# Predictions of a model fitted to DFT for real and hypothetical materials (not simulated directly)

We ran ML-r2SCAN meta-GGA on the Ti3Tb4O12(001) surface (space group No. 2) and found that its surface energy is 1.1 J/m2.